# Values estimated by a neural network for materials that may not exist (not calculations)

| Formula | Symmetry | Case | Method | Remark | Result |
|---|---|---|---|---|---|
| SrTa₂O₆(100) (Pnma)/TiNiSn(110) (F4̄3m) heterostructure | - | - | ML-r2SCAN+rVV10 with HSE06 band edges | - | VBM of SrTa₂O₆ relative to TiNiSn -4.4 eV |
| BeTe(001) covered by V₃Pt | - | - | ML-r²SCAN | - | specific interfacial energy 1.4 J m-2 |
| RuAl(110)/Ca-terminated orthorhombic perovskite-type CaTiO₃(010) interface | - | - | ML-r2SCAN+rVV10 | this method failed a lab check | work of separation (WoS) 1.1 J m-2 |
| ZnCa₂N₂ | I4/mmm, #139 | C_{N} | ML-HSE | further charges may be stable | transition level ε(0/+) measured from the VBM 0.4 eV |
| amorphous silicon gallium zinc barium oxide (Si₀.₃₆Ga₀.₂₉Zn₀.₂₆Ba₀.₀₉O₁.₅₀₅) | - | - | ML-r2SCAN+rVV10 | a learned potential made the glass | mass density (ρ) 4.1 g/cm3 |
| FrTlF6 | I41/amd | - | ML-r²SCAN | - | ion-clamped dielectric constant 2.5 |
| NaBiO₃(0001) (R3̄) with a Nb₃Te(110) (Pm3̄n) overlayer | - | - | ML-r2SCAN+rVV10 with HSE06 band edges | this method failed a lab check | E_c − E_F at the interface -0.7 eV |
| Ni₃PtV₂(131) slab | Cmmm, #65 | - | ML-r²SCAN | - | E_vac − E_F 4.8 eV |
| In₀.₁₂₅Al₀.₄₃₇₅Ga₀.₄₃₇₅N/Ga₀.₈₁₂₅In₀.₁₈₇₅N heterojunction (substrate: GaN(0001)) | - | - | ML-HSE06 + spin-orbit coupling | this method failed a lab check | VBM of In₀.₁₂₅Al₀.₄₃₇₅Ga₀.₄₃₇₅N relative to In₀.₁₈₇₅Ga₀.₈₁₂₅N -0.4 eV |
| amorphous tantalum silicon lutetium barium oxide (Ta₀.₃₉Si₀.₂₆Lu₀.₂₃Ba₀.₁₂O₁.₉₆) | - | - | ML-r2SCAN+rVV10 | a learned potential made the glass | elastic modulus 77 GPa |
| Ga | R3̄m, #166 | dilute Ag solute | ML-r2SCAN+rVV10 | - | enthalpy of solution from the pure element 0.5 eV |
| GdAg7MnGe7Te20 | Cm | (101) surface | ML-r2SCAN+rVV10 | - | surface energy σ 0.4 J m-2 |
| TcVSi₄ | P2₁/m, #11 | - | ML-r²SCAN | - | predicted band-gap energy 0.0 eV |
| GdIBr2 | C2/m | (31-1) surface | ML-r2SCAN+D4 | - | surface energy σ 0.1 J m-2 |
| monolayer ZrSe2 on Ni(100) | - | - | ML-r2SCAN+rVV10 | - | unrelaxed work of separation W_sep 1.6 J m-2 |
| Pt₃Pd₉Ga₃Al | R3̄m, #166 | - | ML-r²SCAN | - | predicted band-gap energy 0.0 eV |